Machine-learning estimates, not calculations

Compound; Symmetry; System; Theory; Energy barrier for diffusion (excluding formation) [eV]
SiC; P63mc; In in interstitial configuration, q = +3, 4H; surrogate r2SCAN; 2.14